Rough figures, taken from calculations and perturbed at random.

The entry for the O–F complex (O_{i}–F_{O}) in A-La2O3 (remark: the host may rearrange around F_O–O_i(0); a level of F_O(0) may be missing) records the approximate HSE06 E_bind for neutral defects (positive = bound) as about 2.5 eV.
Here the E_bind for neutral defects (positive = bound) for the F–S complex (F_{i}–S_{Si}) in diamond cubic Si is given by approximate HSE06 as 2.47 eV.
The predicted E_bind for neutral defects (positive = bound) for the Cl–Ag complex (Cl_{S}–Ag_{Zn}) in cubic ZnS, using approximate HSE06, is about 3.52 eV.
Applied to the La–Al complex (La_{Zr}–Al_{Zr}) in ZrHfO4 (Pc, ordered mixed crystal) (remark: the host may rearrange around Al_Zr–La_Zr(0)), approximate HSE06 gives the E_bind for neutral defects (positive = bound) as 1.32 eV.
Modelling Hf on Al's site next to a vacancy of O in rhombohedral LaAlO3 (R-3c) with approximate HSE06, one finds that the E_bind for neutral defects (positive = bound) is about 0.29 eV.
Approximate HSE06 | the Ti–Sc complex (Ti_{Zr}–Sc_{Zr}) in monoclinic ZrO2 | E_bind for neutral defects (positive = bound) | 0.5 eV
With approximate HSE06, the E_bind for neutral defects (positive = bound) for Ba on Hf's site next to interstitial Li in monoclinic HfO2 (P21/c) (remark: the host may rearrange around Ba_Hf(0)) is 4.23 eV.
The approximate HSE06 result for the E_bind for neutral defects (positive = bound) of the N–Al complex (N_{O}–Al_{Ti}) in anatase TiO2 (remark: the host may rearrange around Al_Ti–N_O(0)) is about 0.61 eV.
